Estimates, from a fitted model

Columns: ML-estimated mean atomic volume [Å³]; ML-estimated ΔH_f [eV/atom]; ML-estimated thermal conductivity [W/(m K)]; ML-estimated Debye temperature [K]
cubic Nb3Pt0.96S0.04 (space group Pm-3n) | 17.10 -0.41 8.5 320
Ta3Cl5O2 | 19.67 -1.83 3.82 220
AlMo2F15 | 14.03 -2.74 1.34 260
Zn2H10C12S2O11 | 10.41 -0.67 1.94 310
Li3ScGe2O7 | 11.19 -2.54 3.42 550
CsEuInP2 | 30.3 -0.88 1.70 190
Sc2Rh | 19.59 -0.73 14.7 230
NbB4 | 8.33 -0.48 71 880
KC4S4N2H3 | 15.98 -0.06 1.90 220
HoCoH3 | 9.05 -0.51 3.64 450
orthorhombic S4SiSr2 (space group Ama2) | 24.5 -1.83 1.31 280
hexagonal ScCsO2 (space group P63/mmc) | 17.00 -2.97 2.45 350
Ba6Bi2SO12 | 18.99 -2.48 0.84 240
BaLaSi2Se6 | 27.0 -1.41 0.67 210
Rb0.8K0.2SO2F | 18.86 -1.91 0.97 210
K3Co2Ni3Br13 | 27.9 -1.08 0.87 150
CaBeAsO4F | 11.58 -2.77 2.70 500
RbScCr2O8 | 16.63 -2.28 2.61 300
cubic Sn3IrRu (space group Pm-3n) | 19.35 -0.29 7.6 250
CaY2Si2O7F2 | 12.37 -3.72 2.52 540
AsH13C5O3 | 9.21 -0.38 1.79 300
Al4Ni3 | 13.38 -0.59 73 570
Nb3GeC | 14.67 -0.60 18.1 440
LaH3Sn3O6 | 15.17 -1.68 1.36 240
Ca2Sr2La2O | 36.3 -0.92 1.14 190
Mg5H3O4 | 9.64 -2.09 11.1 770
cubic Ca3Br2O2 (space group I213) | 20.6 -2.97 2.54 310
La3ZrNi5 | 19.19 -0.38 6.8 200
triclinic RbLi3GeO4 (space group P-1) | 12.41 -2.19 1.90 430
Lu2Cu2Pb | 20.4 -0.44 24.8 210
Ba2CoO2Cl2 | 20.1 -2.53 1.80 260
Cs4YbGe2Cl15 | 31.2 -1.86 0.61 140